Surrogate-model predictions

{"formula": "PaIr₃(100) on a Ti₄O₅(100) substrate", "xc": "ML-r2SCAN+rVV10", "separation work [J/m^2]": 4.1}